Estimates, from a fitted model

Columns: ML-estimated volume resistivity [μΩ·cm]; ML-estimated volume modulus [GPa]
Mo3N2 is 51, 353
TaC0.92O0.08 is 40.4, 341
Tb0.4Gd0.6 is 166, 38.0
Os0.93Pt0.07 is 11.6, 396
Sr3PbN is 473, 45.5
Mo0.12Ir0.88 is 11.1, 343
CeGa3Ni is 57, 90
HoIn2Fe2 is 91, 80
HoSi2Fe2 is 90, 136
ErSb4 is 91, 52
Eu2Si3Ir is 267, 88
Ni9Se8 is 90, 98
Tm2Ni12As7 is 134, 155
SmIn4Pd is 27.9, 72
ErGePd2 is 97, 125